compound  space group  method  result
monoclinic Cu₂Al₃Tm₃O₁₁  #14  ML-r2SCAN+U and HSE06  low-frequency dielectric constant 12.8
monoclinic PtS₄Br₂O₆  #12  ML-r2SCAN+rVV10  estimated energy gap 1.52 eV
rhombohedral NiPb₄O₆  #167  ML-r2SCAN+U  modulus of rigidity 24.1 GPa
hexagonal SnMg₃La₂  #191  ML-r2SCAN  K0 43.6 GPa